# Surrogate-model predictions for possibly hypothetical materials

Formula  Functional  Result
Ag2GeO3(001) grown on Na3As(10-10)  ML-r²SCAN+rVV10 with HSE06 band edges  barrier height for holes going from Ag2GeO3 to Na3As -0.9 eV
ilmenite-type CaSnO3(10-14) grown on ferroelectric orthorhombic HfO2(110)  ML-r²SCAN+rVV10 with HSE06 band edges  barrier height for holes going from CaSnO3 to HfO2 -0.4 eV